ZnGe [#12]
functional: ML-r²SCAN
intensity reflection coefficient at 633 nm: 55.5 %